{"compound": "MnGe2O4", "space_group": "Fd-3m", "system": "neutral O vacancy, O-rich", "method": "ML-DFT (r2SCAN)", "energy of formation [eV]": 4.09}
{"compound": "In₂Y₄O(103) surface", "space_group": "I4/mmm", "method": "ML-r²SCAN+rVV10", "work function φ [eV]": 2.97}
{"compound": "RuTe2O8", "space_group": "C2/m", "system": "Ru on Te's site, in the growth that favours it most", "method": "ML-r²SCAN+rVV10 with HSE06 band edges", "remark": "further charges may be stable", "ΔHf (EF = E_VBM + Eg/2) [eV]": 1.49}
{"compound": "Cr₂VSiB₅", "space_group": "Pmm2", "method": "ML-DFT (r2SCAN)", "Drude plasma energy ħΩ_p [eV]": 2.41}